Surrogate-model predictions

Im-3m Na(100) on P-3m1 Sm2O2Se(01-11) | ML-estimated r²SCAN+rVV10 (remark: this method failed a lab check: work of separation) | W_sep 0.6 J m-2
Pnma LaYO3(001) on Fm-3m Cs2GeF6(110) | ML-estimated r²SCAN+rVV10 | W_sep 0.6 J m-2
I4/mcm V5Si3(100) on Fm-3m KBr(100) | ML-estimated r²SCAN+rVV10 (remark: this method failed a lab check: work of separation) | W_sep 0.8 J m-2
I4/mcm CuAl2(211) on F-43m SiC(110) | ML-estimated r²SCAN+rVV10 (remark: this method failed a lab check: work of separation) | W_sep 2.8 J m-2
P212121 Ag2SiO3(011) on Fm-3m BaF2(110) | ML-estimated r²SCAN+rVV10 | W_sep 1 J m-2
Ccce AuSn4(010) on Cmcm CrB(010) | ML-estimated r²SCAN+rVV10 | W_sep 3.1 J m-2
VB (001)/Ti₂GaN (0001) stack | ML-estimated r²SCAN+rVV10 | W_sep 5.1 J m-2
RhF₃ (0001)/ZnPdF₆ (0001) stack | ML-estimated r²SCAN+rVV10 | W_sep 2.5 J m-2
Pnma K2SO4(100) on Pbcn MgNb2O6(100) | ML-estimated r²SCAN+rVV10 | W_sep 1.1 J m-2
CaZn₂As₂ (0001)/ZnO₂H₂ (001) stack | ML-estimated r²SCAN+rVV10 | W_sep 0.9 J m-2
Sc₂C (011̄1)/SrAs (101̄0) stack | ML-estimated r²SCAN+rVV10 (remark: this method failed a lab check: work of separation) | W_sep 1.5 J m-2
V₆Si₅ (011)/WTe₂ (001) stack | ML-estimated r²SCAN+rVV10 | W_sep 0.9 J m-2
YN (100)/OsSi (100) stack | ML-estimated r²SCAN+rVV10 | W_sep 2.9 J m-2
Nb (110) coating on ZnWO₄ (010) | ML-estimated r²SCAN+rVV10 (remark: this method failed a lab check: a work of adhesion's change between two substrates) | W_sep 2.1 J m-2
TaN (101̄1) (P6̄2m)/TiO₂ (110) (P4₂/mnm) stack | ML-estimated r²SCAN+rVV10 (remark: this method failed a lab check: work of separation) | W_sep 1.7 J m-2
TaN (101̄0) (P6̄2m)/ThRh₃ (111) stack | ML-estimated r²SCAN+rVV10 | W_sep 4.8 J m-2